Machine-learning estimates, not calculations

Formula	Theory	Remark	Interfacial work of separation [J/m²]
Lu (0001) with a HfMo₂ (110) overlayer	surrogate r2SCAN+rVV10	-	3.63
SrMg₂N₂ (0001) with a SiC (111)B (F-43m) overlayer	surrogate r2SCAN+rVV10	-	2.75
Pm-3m HfRu(100) on I4/mmm Sr3Ti2O7(001)	surrogate r2SCAN+rVV10	this method failed a lab check: work of separation	1.46
I4/mmm In(101) on F-43m BP(111)A	surrogate r2SCAN+rVV10	this method failed a lab check: work of separation	1.53
Fm-3m NdS(100) on P63/mmc Cr2AlC(10-10)	surrogate r2SCAN+rVV10	-	1.3
Pt₂Ge₃ (100) with a Ni₂Si (001) overlayer	surrogate r2SCAN+rVV10	-	3.12
MnS (100) with an AuZn (100) overlayer	surrogate r2SCAN+rVV10	this method failed a lab check: work of separation	1.12
CaTi₂O₄ (001) with a Nb₃Te (110) overlayer	surrogate r2SCAN+rVV10	-	2.48
SnSe (100) (Pnma) with a cubic HfO₂ (111) overlayer	surrogate r2SCAN+rVV10	-	0.4
Mo₃Si (110) with a TaAs₂ (20-1) overlayer	surrogate r2SCAN+rVV10	-	3.47
TiB (001) with a Na (111) overlayer	surrogate r2SCAN+rVV10	-	1.43
CaCd₂As₂ (0001) with a PrB₆ (111) overlayer	surrogate r2SCAN+rVV10	this method failed a lab check: work of separation	0.78
Y(0001) on PtSi(210) (MnP structure)	surrogate r2SCAN+rVV10	this method has passed no lab check, and failed one on pairs that react	3.44
Pd (100) with a ScPd₃ (111) overlayer	surrogate r2SCAN+rVV10	-	3.61
Ta (110)/TaC (110) stack	surrogate r2SCAN+rVV10	this method has passed no lab check, and failed one on pairs that react	5.34
P4/mmm TiAlN2(110) [rock salt (100)] on Fm-3m Ag(100)	surrogate r2SCAN+rVV10	-	1.37